Surrogate-model predictions

{"formula": "BaGeF6(11-20)/MgI2(0001)", "xc": "ML-estimated r2SCAN+rVV10", "work of separation [J/m²]": 0.18}
{"formula": "Fm-3m LaMg3(100) on P2/c MgWO4(110)", "xc": "ML-estimated r2SCAN+rVV10", "remark": "this method failed a lab check: work of separation", "work of separation [J/m²]": 1.55}
{"formula": "LaCuO3(01-12)/CuAu3(100)", "xc": "ML-estimated r2SCAN+rVV10", "work of separation [J/m²]": 2.71}
{"formula": "Pm-3m CoGa(110) on P63/m Ti3Se4(10-10)", "xc": "ML-estimated r2SCAN+rVV10", "work of separation [J/m²]": 1.57}
{"formula": "LaNi2(110)/KSmS2(10-14)", "xc": "ML-estimated r2SCAN+rVV10", "remark": "this method failed a lab check: work of separation", "work of separation [J/m²]": 1.25}
{"formula": "WSe2(0001)/ZnWO4(110)", "xc": "ML-estimated r2SCAN+rVV10", "work of separation [J/m²]": 0.34}
{"formula": "Be(0001)/Ti5Se4(100)", "xc": "ML-estimated r2SCAN+rVV10", "work of separation [J/m²]": 0.8}
{"formula": "PrCd(111)/CoSn(20-21)", "xc": "ML-estimated r2SCAN+rVV10", "work of separation [J/m²]": 2.43}
{"formula": "Cu2O(110)/NbRuSb(100)", "xc": "ML-estimated r2SCAN+rVV10", "work of separation [J/m²]": 2.23}
{"formula": "PrMg(100)/MnIr(112)", "xc": "ML-estimated r2SCAN+rVV10", "work of separation [J/m²]": 3.42}
{"formula": "NaLuS2(10-14)/NdScO3(101)", "xc": "ML-estimated r2SCAN+rVV10", "work of separation [J/m²]": 1.39}
{"formula": "ZrH2(101)/tetragonal YSi2(001)", "xc": "ML-estimated r2SCAN+rVV10", "work of separation [J/m²]": 2.05}